# Surrogate-model predictions for possibly hypothetical materials (not calculations)

triclinic scandium telluride Sc2Te3 (space group No. 2), native scandium interstitial, growth conditions giving the lowest defect formation energy
functional: ML-r2SCAN with HSE06 band edges
remark: further charges may be stable
energy of defect formation with the Fermi level at the gap centre: 0.0 eV

monoclinic beryllium zinc telluride BeZnTe2 (space group No. 8), manganese substituting for zinc, growth conditions giving the lowest defect formation energy
functional: ML-r2SCAN+rVV10 with HSE06 band edges
remark: further charges may be stable
energy of defect formation with the Fermi level at the gap centre: 0.0 eV

monoclinic Cs3Y(PO4)2 (space group No. 4), zirconium substituting for yttrium, growth conditions giving the lowest defect formation energy
functional: ML-r2SCAN with HSE06 band edges
remark: further charges may be stable
energy of defect formation with the Fermi level at the gap centre: -0.6 eV

trigonal erbium scandium oxide ErSc3O6 (space group No. 144), fluorine substituting for oxygen
functional: an ML model of the study of a defect (r2SCAN, against HSE06's band edges)
remark: further charges may be stable
mid-gap defect formation energy in the most favourable chemical-potential limit: -1.6 eV

TiAl7TlZnGaAs11 (space group P-1), As vacancy, in the growth that favours it most
functional: ML-r2SCAN with HSE06 band edges
remark: further charges may be stable
energy of defect formation with the Fermi level at the gap centre: 2.6 eV

tetragonal La6Zn2O6Te2Se3 (space group No. 119), fluorine substituting for selenium
functional: an ML model of the study of a defect (r2SCAN, against HSE06's band edges)
remark: further charges may be stable
mid-gap defect formation energy in the most favourable chemical-potential limit: 1.2 eV

tetragonal cadmium zinc tin arsenide CdZnSn2As4 (space group No. 82), hydrogen interstitial defect
functional: an ML model of the study of a defect (r2SCAN+rVV10, against HSE06's band edges)
remark: further charges may be stable
mid-gap defect formation energy in the most favourable chemical-potential limit: 1.3 eV

tetragonal calcium titanium oxide Ca2TiO4 (space group No. 91), lithium substituting for calcium, growth conditions giving the lowest defect formation energy
functional: ML-r2SCAN with HSE06 band edges
remark: further charges may be stable
energy of defect formation with the Fermi level at the gap centre: 0.3 eV